crystal & symmetry & case & functional & remark & transition level above valence band (0/-1) [eV] \\
\hline
Cd2SeTe2Zn & Cmc2_1 & missing tellurium atom & ML-HSE06 & further charges may be stable & 1.68 \\
BiZrO3F & P-1 & interstitial F & ML-HSE06 & further charges may be stable & 0.75 \\
Li8N2S & I4_1md & missing lithium atom & ML-r2SCAN with HSE06 band edges & further charges may be stable & 0.70 \\
CsBi2CuS4 & Cmc21 & Cs vacancy & ML-DD-RSH-CAM & further charges may be stable & 0.14 \\
ordered Mg0.5Cd0.5SnAs2 & I-4 & silicon on the arsenic site & ML-HSE06 & further charges may be stable & 0.21 \\
strontium phosphide & C2/m & oxygen on the phosphorus site & ML-HSE06 & further charges may be stable & 1.78 \\
HfN2Zn & P3m1 & niobium on the hafnium site & ML-HSE06 & further charges may be stable & 2.67 \\
LaO9Sb3 & Cmcm & sulfur on the lanthanum site & ML-r2SCAN with HSE06 band edges & further charges may be stable & 2.74 \\
zinc telluride & P6_3mc & yttrium on the zinc site & ML-HSE06 & further charges may be stable & 2.16 \\
BaMg2Sb2 & P-3m1 & oxygen on the antimony site & ML-r2SCAN+rVV10 with HSE06 band edges & further charges may be stable & 1.25 \\
Na2S4W & I-42m & samarium on the tungsten site & ML-r2SCAN+rVV10 with HSE06 band edges & further charges may be stable; 4f levels left out & 1.16 \\
cuprous chloride & I4_1/amd & sulfur on the chlorine site & ML-HSE06 & further charges may be stable & 0.93 \\
Al3As5Ba3 & R-3c & cesium on the barium site & ML-r2SCAN+rVV10 with HSE06 band edges & further charges may be stable & 0.18 \\
Ag4CdS7Si2 & Cc & aluminum on the silicon site & ML-r2SCAN with HSE06 band edges & further charges may be stable & 0.23 \\
Al2CaSTe3 & R3m & sulfur interstitial & ML-r2SCAN+rVV10 with HSE06 band edges & further charges may be stable & 1.34 \\
TlGdSe2 & Fd-3m & Tl on Se's site & ML-r2SCAN with HSE06 band edges & further charges may be stable & 0.98 \\
Er2MgS2Se2 & R-3m & missing selenium atom & ML-r2SCAN+rVV10 with HSE06 band edges & further charges may be stable; 4f levels left out & 2.91 \\
IrLa6O12 & I-42m & oxygen interstitial & ML-r2SCAN with HSE06 band edges & further charges may be stable & 1.30 \\
Al3Ge2O14SbSr3 & P321 & magnesium on the aluminum site & ML-HSE06 & further charges may be stable & 1.09 \\
ordered Ba0.5Sr0.5AgTeF & P4mm & potassium on the barium site & ML-HSE06 & further charges may be stable & 0.03 \\
Ba4BeS5 & P2_1/c & potassium on the barium site & ML-r2SCAN with HSE06 band edges & further charges may be stable & 0.59 \\
GeLi4O6Pd & C2 & iron on the lithium site & ML-DD-RSH-CAM & further charges may be stable & 4.86 \\
Mg4OSe3 & Pmn2_1 & missing oxygen atom & ML-HSE06 & further charges may be stable & 3.82 \\
BeGeK2Te4 & I-4 & missing beryllium atom & ML-HSE06 & further charges may be stable & 0.48 \\
GaMn3O6 & Ia-3 & chlorine on the oxygen site & ML-HSE06 & further charges may be stable & 2.75 \\
FMgSbSr & P4/nmm & lithium on the magnesium site & ML-HSE06 & further charges may be stable & 0.02 \\
diarsenic pentoxide & C2/c & oxygen interstitial & ML-HSE06 & further charges may be stable & 2.81 \\
ordered In0.5Al0.5O & P6_3/mmc & aluminum interstitial & ML-r2SCAN with HSE06 band edges & further charges may be stable & 1.59 \\
CdCu2SSe3Sn & Cm & nitrogen on the sulfur site & ML-r2SCAN with HSE06 band edges & further charges may be stable & 0.05 \\
RbCu2VS4 & Ama2 & P on S's site & ML-HSE06 & further charges may be stable & 0.88 \\
indium sulphide & R-3m & magnesium on the indium site & ML-HSE06 & further charges may be stable & 0.26 \\
Ba2CaLa2O6 & C2/m & nitrogen on the oxygen site & ML-HSE06 & further charges may be stable & 2.26 \\